{"compound": "RuW on an a-HfO2 substrate", "method": "ML-r²SCAN", "remark": "a learned potential made the glass", "rigid work of separation [J/m2]": 2.45}
{"compound": "ErNi2Si2", "space_group": "Cmcm", "method": "ML-r²SCAN", "plasma frequency [eV]": 4.46}
{"compound": "BC", "space_group": "F-43m", "system": "interstitial H", "method": "ML-r²SCAN", "remark": "further charges may be stable", "acceptor ionization energy (0/-1) [eV]": 2.36}
{"compound": "ML molybdenum ditelluride contacted by nickel (111)", "method": "ML-r²SCAN+rVV10 with HSE06 band edges", "remark": "this method failed a lab check", "n-type Schottky barrier [eV]": 0.71}
{"compound": "Cd3ZnTe4", "space_group": "I-42m, no. 121", "method": "ML-HSEsol", "remark": "without LO-TO splitting", "ω_max(Γ) [cm⁻¹]": 174}
{"compound": "Si0.83Al0.1Zn0.07O1.88 glass", "method": "ML-r²SCAN", "remark": "a learned potential made the glass", "low-frequency dielectric constant": 4.36}
{"compound": "Sc3SbSe6", "space_group": "P2_1/m, no. 11", "method": "ML-r²SCAN+rVV10", "shear modulus [GPa]": 24.7}
{"compound": "crystalline rhenium on an a-HfSiO4 substrate", "method": "ML-r²SCAN", "remark": "a learned potential made the glass", "rigid work of separation [J/m2]": 1.24}
{"compound": "TlGeSe3", "space_group": "P1", "method": "ML-HSE", "high-frequency dielectric constant": 7.30}
{"compound": "amorphous Ge71Co29 oxynitride with 23% N", "method": "ML-r²SCAN+rVV10", "remark": "a learned potential made the glass", "formation energy E_f [eV per atom]": -1.39}
{"compound": "Sn0.78Si0.14W0.08O2.08 glass", "method": "ML-r²SCAN", "remark": "a learned potential made the glass", "low-frequency dielectric constant": 13.0}
{"compound": "YAgThTe4", "space_group": "P2_1/m, no. 11", "method": "ML-r²SCAN", "effective mass of electrons [m_e]": 0.67}